Predictions of a model fitted to DFT

We ran ML-r²SCAN on orthorhombic BaAg5Co2 (Immm, orthorhombic) and found that its cohesive energy including spin-orbit coupling is 3.1 eV atom⁻¹.
When PdFe6Al (P4/mmm) is calculated with ML-r²SCAN, the cohesive energy including spin-orbit coupling is 4.5 eV atom⁻¹.
When monoclinic AgMo6S6 (C2/m, monoclinic) is calculated with ML-r2SCAN+rVV10, the cohesive energy including spin-orbit coupling is 5.1 eV atom⁻¹.
When triclinic Nb2CrHf9 (P1, triclinic) is calculated with ML-r²SCAN, the cohesive energy including spin-orbit coupling is 5.9 eV atom⁻¹.